| crystal | theory | valence offset (film less substrate) [eV] |
|---|---|---|
| rhombohedral molybdenum disulfide (0001) on orthorhombic indium phosphate (010) | ML-r2SCAN+rVV10 with HSE06 band edges | 3.78 |